Compound  Symmetry  Case  Theory  Remark  Transition level above valence band (0/-1) [eV]
CuZn₂O₃  C2/c  oxygen monovacancy  ML-DD-RSH-CAM  further charges may be stable  3.35